Every entry in this file is a machine-learned estimate of what the listed functional would return, not a calculated or measured result. Some random noise has been added.

Here the neutral-pair binding energy (positive when the pair is more stable than its separate neutral parts) for the Pt-on-Zn substitution directly beside one F atom in place of a host Te atom in zinc-blende ZnTe is given by estimated HSE06 as about 0.6 eV.
The entry for a defect pair in SnO with Li substituting for Sn next to one Pd atom in an interstitial position records the estimated HSE06 complex binding energy (sum of the two neutral formation energies minus that of the neutral pair) as 0.5 eV.
According to estimated HSE06, the defect-pair binding energy for the Br_O substitutional defect directly beside the Ta interstitial in HfO2 (Pca21) (remark: all defects neutral) equals -0.2 eV.
Within the estimated HSE06 approximation, the neutral-state binding energy for the H interstitial and one Co atom in an interstitial position in adjacent positions in the TiO2 (I41/amd) lattice takes the value 0.45 eV.
